Q: What does ML-r2SCAN with HSE06's shift give for non-crystalline Al0.86B0.09Zr0.05O1.525 (remark: a learned potential made the glass; this method failed a lab check)?
A: The estimated Tauc gap is 5.73 eV.

Q: What does ML-r2SCAN+rVV10 give for non-crystalline Si0.44La0.29Hf0.27OxNy (N/(N+O) = 0.66) (remark: a learned potential made the glass)?
A: The energy of formation ΔEf is -2.11 eV atom⁻¹.